Surrogate-model predictions

ML-r2SCAN+rVV10 predicts that AgGaSe$_{2}$ (101) covered by V (100) (remark: this method failed a lab check: work of separation) has an interface separation energy of 2.75 J/m².
ML-r2SCAN+rVV10 predicts that AgCoO$_{2}$ (0001) covered by Os (0001) (remark: this method failed a lab check: work of separation) has an interface separation energy of 2.92 J/m².
ML-r2SCAN+rVV10 predicts that Pm-3m ScAl3(100) on Pm-3m TmIn3(100) has an interface separation energy of 1.97 J/m².
ML-r2SCAN+rVV10 predicts that CdGeAs$_{2}$ (100) covered by SrSnO$_{3}$ (010) has an interface separation energy of 1.23 J/m².
ML-r2SCAN+rVV10 predicts that Hf$_{5}$Si$_{3}$ (10$\bar{1}$1) covered by Ti$_{2}$InN (0001) has an interface separation energy of 3.81 J/m².
ML-r2SCAN+rVV10 predicts that BaCO$_{3}$ (001) covered by tetragonal ZrO$_{2}$ (101) has an interface separation energy of 0.41 J/m².
ML-r2SCAN+rVV10 predicts that BaNbO$_{3}$ (100) covered by BaMoO$_{3}$ (111) has an interface separation energy of 2.51 J/m².
ML-r2SCAN+rVV10 predicts that RuSi (110) covered by ZnV$_{2}$O$_{6}$ (10$\bar{1}$) has an interface separation energy of 1.4 J/m².
ML-r2SCAN+rVV10 predicts that hexagonal CdS (0001)A covered by Zr$_{5}$Si$_{3}$ (0001) (remark: this method failed a lab check: work of separation) has an interface separation energy of 2.4 J/m².
ML-r2SCAN+rVV10 predicts that W$_{5}$Si$_{3}$ (101) (W5Si3 type) with a Sc (0001) overlayer (remark: this method has passed no lab check, and failed one on pairs that react) has a work of interfacial separation per unit area of 4.05 J/m².
ML-r2SCAN+rVV10 predicts that Si$_{2}$N$_{2}$O (010) (sinoite type) with a NiAl (110) overlayer (remark: this method failed its lab check) has a work of interfacial separation per unit area of 1.98 J/m².
ML-r2SCAN+rVV10 gives Ho (0001) covered by YH$_{2}$ (111) an interface separation energy of 2.06 J/m².
ML-r2SCAN+rVV10 gives Na (111) covered by Cr (100) an interface separation energy of 1.01 J/m².
ML-r2SCAN+rVV10 gives Cmcm ZrGe2(001) on Cmce FeSi2(110) (remark: this method failed a lab check: work of separation) an interface separation energy of 2.26 J/m².
ML-r2SCAN+rVV10 gives K$_{2}$S$_{3}$ (110) covered by ErSb (100) (remark: this method failed a lab check: work of separation) an interface separation energy of 0.45 J/m².
ML-r2SCAN+rVV10 gives InI (010) covered by Hf (0001) (remark: this method failed a lab check: work of separation) an interface separation energy of 1.64 J/m².
ML-r2SCAN+rVV10 gives WSe$_{2}$ (0001) covered by Cd (10$\bar{1}$0) (remark: this method failed a lab check: work of separation) an interface separation energy of 0.44 J/m².
ML-r2SCAN+rVV10 predicts that Rh$_{2}$P (111) covered by Ti$_{5}$Si$_{4}$ (100) has an interface separation energy of 3.82 J/m².
ML-r2SCAN+rVV10 predicts that I4/mmm Gd2BiO2(103) on Fddd TiSi2(111) has an interface separation energy of 1.15 J/m².
ML-r2SCAN+rVV10 gives RbHoO$_{2}$ (0001) covered by NdMg$_{2}$ (110) (remark: this method failed a lab check: work of separation) an interface separation energy of 0.26 J/m².
ML-r2SCAN+rVV10 gives Co$_{2}$AlSi$_{2}$ (11$\bar{2}$0) covered by Nb$_{4}$O$_{5}$ (100) an interface separation energy of 3.41 J/m².
ML-r2SCAN+rVV10 predicts that PrOCl (001) covered by CaCl$_{2}$ (010) has an interface separation energy of 0.49 J/m².
ML-r2SCAN+rVV10 predicts that GeAsSe (001) covered by Pd (111) (remark: this method failed a lab check: work of separation) has an interface separation energy of 1.59 J/m².
ML-r2SCAN+rVV10 predicts that Ir$_{3}$Si (001) covered by Os (0001) has an interface separation energy of 5.74 J/m².
ML-r2SCAN+rVV10 predicts that Mg$_{2}$Si (110) covered by Hf$_{3}$AlN (010) (remark: this method failed a lab check: work of separation) has an interface separation energy of 2.84 J/m².
ML-r2SCAN+rVV10 gives BaCl$_{2}$ (001) covered by LaCuOS (101) an interface separation energy of 0.64 J/m².
ML-r2SCAN+rVV10 predicts that Ba$_{2}$ZrO$_{4}$ (001) covered by TiB (001) (remark: this method failed a lab check: work of separation) has an interface separation energy of 1.59 J/m².
ML-r2SCAN+rVV10 predicts that ZnSb (001) covered by CuS (0001) (remark: this method failed a lab check: work of separation) has an interface separation energy of 0.84 J/m².
ML-r2SCAN+rVV10 gives Pd$_{3}$P$_{2}$S$_{8}$ (0001) covered by Zr$_{2}$InN (0001) (remark: this method failed a lab check: work of separation) an interface separation energy of 3.32 J/m².
ML-r2SCAN+rVV10 gives AuSn (0001) covered by PdGa (111) an interface separation energy of 2.44 J/m².
ML-r2SCAN+rVV10 predicts that tetragonal ZrO$_{2}$ (100) covered by HfMo$_{2}$ (110) (remark: this method failed a lab check: work of separation) has an interface separation energy of 2.8 J/m².
ML-r2SCAN+rVV10 predicts that PtSb (10$\bar{1}$1) covered by SrNbO$_{3}$ (010) has an interface separation energy of 1.69 J/m².